# Machine-learning estimates for materials that may not exist

Compound, Method, Remark, Result
"Si–Y–Al–O glass (16.8 at.% Si, 15 at.% Y, 4.8 at.% Al and 63.4 at.% O)", ML-hybrid DFT (HSE06), a learned potential made the glass, predicted gap with tail states 5.69 eV
GaGeTeSe glass (atomic ratio Ga:Ge:Te:Se = 7:50:19:24), ML-r²SCAN+D3, a learned potential made the glass, predicted gap without tail states 1.21 eV
AlSbTeSe glass (atomic ratio Al:Sb:Te:Se = 6:19:36:39), ML-r²SCAN+D3, a learned potential made the glass, predicted gap without tail states 1.04 eV
SrSbTeSe glass (atomic ratio Sr:Sb:Te:Se = 28:29:19:24), ML-hybrid DFT (HSE06), a learned potential made the glass, predicted gap without tail states 1.97 eV
AlGaGeTe glass (atomic ratio Al:Ga:Ge:Te = 13:10:14:63), ML-hybrid DFT (HSE06), a learned potential made the glass, predicted gap without tail states 1.50 eV
GeSbTeSe glass (atomic ratio Ge:Sb:Te:Se = 5:13:49:33), ML-hybrid DFT (HSE06), a learned potential made the glass, predicted gap without tail states 1.36 eV
GeAsTeS glass (atomic ratio Ge:As:Te:S = 18:26:14:42), ML-hybrid DFT (HSE06), a learned potential made the glass, predicted gap without tail states 2.13 eV
"Al–Si–Y–O glass (22.4 at.% Al, 9.9 at.% Si, 5.7 at.% Y and 62 at.% O)", ML-DFT (r2SCAN), a learned potential made the glass, predicted gap with tail states 4.43 eV
"Ta–Ga–O glass (19.6 at.% Ta, 12.5 at.% Ga and 67.8 at.% O)", ML-hybrid DFT (HSE06), a learned potential made the glass, predicted gap with tail states 4.69 eV
"Sc–Ta–Si–O glass (16.6 at.% Sc, 13.5 at.% Ta, 3.7 at.% Si and 66.2 at.% O)", ML-hybrid DFT (HSE06), a learned potential made the glass, predicted gap with tail states 4.96 eV
amorphous Si53Ta31Mg16 oxynitride with 39% N, ML-DFT (r2SCAN), a learned potential made the glass, predicted gap with tail states 2.55 eV
amorphous Si75La17Ta8 oxide, ML-hybrid DFT (HSE06), a learned potential made the glass, predicted gap with tail states 5.61 eV
GeAsSe glass (atomic ratio Ge:As:Se = 16:47:37), ML-r²SCAN+D3, a learned potential made the glass, predicted gap without tail states 1.46 eV
"Al–Si–Sc–O glass (23.3 at.% Al, 9.2 at.% Si, 5.7 at.% Sc and 61.8 at.% O)", ML-DFT (r2SCAN), a learned potential made the glass, predicted gap with tail states 4.31 eV
amorphous Si16Sb8Te54Se22, ML-hybrid DFT (HSE06), a learned potential made the glass, predicted gap without tail states 1.63 eV
TeSe glass (atomic ratio Te:Se = 21:79), ML-hybrid DFT (HSE06), a learned potential made the glass, predicted gap without tail states 1.71 eV
"Mg–Sc–La–O–N glass (19.1 at.% Mg, 14.4 at.% Sc, 13 at.% La, 39.5 at.% O and 13.9 at.% N)", ML-hybrid DFT (HSE06), a learned potential made the glass, predicted gap with tail states 3.36 eV
GeSbTeS glass (atomic ratio Ge:Sb:Te:S = 38:20:38:4), ML-hybrid DFT (HSE06), a learned potential made the glass, predicted gap without tail states 1.24 eV
GaGeTeSe glass (atomic ratio Ga:Ge:Te:Se = 14:26:43:17), ML-hybrid DFT (HSE06), a learned potential made the glass, predicted gap without tail states 1.50 eV
a-Si27Sb22S51, ML-r²SCAN+D3, a learned potential made the glass, predicted gap without tail states 1.96 eV
GeSiAsTe glass (atomic ratio Ge:Si:As:Te = 9:7:13:71), ML-hybrid DFT (HSE06), a learned potential made the glass, predicted gap without tail states 1.35 eV
GeTeSeS glass (atomic ratio Ge:Te:Se:S = 22:17:58:3), ML-r²SCAN+D3, a learned potential made the glass, predicted gap without tail states 1.53 eV
GeSbS glass (atomic ratio Ge:Sb:S = 10:27:63), ML-hybrid DFT (HSE06), a learned potential made the glass, predicted gap without tail states 2.61 eV
"Si–Sc–Al–Ta–O glass (19.3 at.% Si, 11.8 at.% Sc, 3.6 at.% Al, 1.1 at.% Ta and 64.3 at.% O)", ML-DFT (r2SCAN), a learned potential made the glass, predicted gap with tail states 4.26 eV
"Si–Y–Sc–O glass (21.7 at.% Si, 10.3 at.% Y, 3.6 at.% Sc and 64.3 at.% O)", ML-hybrid DFT (HSE06), a learned potential made the glass, predicted gap with tail states 5.80 eV
"Si–Y–Al–O–N glass (29.9 at.% Si, 4.8 at.% Y, 2.2 at.% Al, 48.6 at.% O and 14.5 at.% N)", ML-hybrid DFT (HSE06), a learned potential made the glass, predicted gap with tail states 4.76 eV
SiAsSe glass (atomic ratio Si:As:Se = 10:33:57), ML-r²SCAN+D3, a learned potential made the glass, predicted gap without tail states 1.86 eV
GaSbTeSe glass (atomic ratio Ga:Sb:Te:Se = 4:10:32:54), ML-hybrid DFT (HSE06), a learned potential made the glass, predicted gap without tail states 1.37 eV
GeSiTe glass (atomic ratio Ge:Si:Te = 20:3:77), ML-r²SCAN+D3, a learned potential made the glass, predicted gap without tail states 0.95 eV
amorphous As91Y9 oxide, ML-hybrid DFT (HSE06), a learned potential made the glass, predicted gap with tail states 4.41 eV
GeSbSeS glass (atomic ratio Ge:Sb:Se:S = 2:6:69:23), ML-r²SCAN+D3, a learned potential made the glass, predicted gap without tail states 1.60 eV
non-crystalline LiSiAs (atomic ratio Li:Si:As = 75:12:13), ML-hybrid DFT (HSE06), a learned potential made the glass, predicted gap without tail states 2.65 eV